Predictions of a model fitted to DFT

When a neutral V_Sc center in ScIr₃ (Pm3̄m) (Sc-rich) is calculated with ML-r²SCAN, the net moment change is 0.0 μ_B.
We ran ML-r²SCAN on a neutral V_Sc center in La₂Sc₁₆Ag (R3m) (Sc-rich) and found that its net moment change is 1.1 μ_B.
When a neutral V_Hf center in Hf₄AgP (P4/mcc) (Hf-rich) is calculated with ML-r²SCAN, the net moment change is 0.0 μ_B.
We ran ML-r²SCAN on a neutral V_Sc center in ScCu₄In (F4̄3m) (Sc-rich) and found that its net moment change is 0.0 μ_B.
We ran ML-r²SCAN on a neutral V_Ge center in LaZn₂Ge₂ (P4/nmm) (Ge-rich) and found that its net moment change is 0.0 μ_B.
We ran ML-r²SCAN on a neutral V_Rh center in FeRh₃ (Pm3̄m) (Rh-rich) and found that its net moment change is 0.1 μ_B.
We ran ML-r²SCAN on a neutral V_O center in AgAlO₂ (R3̄m) (O-rich) and found that its net moment change is 0.0 μ_B.
When a neutral V_Ca center in SrCaZn₃Sb₂O₁₀ (P1̄) (Ca-rich) is calculated with ML-r²SCAN, the net moment change is 1.2 μ_B.
We ran ML-r²SCAN on a neutral V_Ni center in Ni₂Bi₂Ti₂OF₂ (I4/mmm) (Ni-rich) and found that its net moment change is 0.0 μ_B.
When a neutral V_Hf center in Ba₂Y₃NHf₄ (P4̄m2) (Hf-rich) is calculated with ML-r²SCAN, the net moment change is 0.0 μ_B.
When a neutral V_S center in CdS (F4̄3m) (S-rich) is calculated with ML-r2SCAN+rVV10, the net moment change is 0.0 μ_B.
We ran ML-r²SCAN on a neutral V_Sn center in Pt₂Sn (Pnma) (Sn-rich) and found that its net moment change is 0.0 μ_B.
We ran ML-r²SCAN on a neutral V_O center in Ac₂O₃ (P3̄m1) (O-rich) and found that its net moment change is 0.0 μ_B.
When a neutral V_K center in KLi₆BiO₆ (R3̄m) (K-rich) is calculated with ML-r²SCAN, the net moment change is 1.0 μ_B.
We ran ML-r2SCAN+U on a neutral V_Al center in AlAsO₄ (P1̄) (Al-rich) and found that its net moment change is 1.4 μ_B.
When a neutral V_O center in NiMoO₄ (Cmcm) (O-rich) is calculated with ML-r²SCAN, the net moment change is 0.0 μ_B.
When a neutral V_C center in beta-Mn-type W₃Al₂C (C-rich) is calculated with ML-r²SCAN, the net moment change is 0.0 μ_B.
When a neutral V_Li center in LiNiF₄ (C2/m) (Li-rich) is calculated with ML-r2SCAN+U, the net moment change is 0.0 μ_B.
We ran ML-r²SCAN on a neutral V_Zr center in ZrMn₆Sn₄ (R3̄m) (Zr-rich) and found that its net moment change is 0.6 μ_B.
When a neutral V_S center in CaSi₂S₅ (Cmce) (S-rich) is calculated with ML-r²SCAN, the net moment change is 0.0 μ_B.
When a neutral V_O center in Sr(NO₃)₂ (Pa3̄) (O-rich) is calculated with ML-r²SCAN, the net moment change is 0.0 μ_B.
We ran ML-r²SCAN on a neutral V_Si center in Pd₂Si (I4/mmm) (Si-rich) and found that its net moment change is 0.0 μ_B.
When a neutral V_Ag center in AgSbF₆ (Ia3̄) (Ag-rich) is calculated with ML-r²SCAN, the net moment change is 1.0 μ_B.
When a neutral Mg vacancy in MgCdSi2P4 (I-4) (Mg-rich) is calculated with ML-r2SCAN+rVV10, the net moment change is 0.1 μ_B.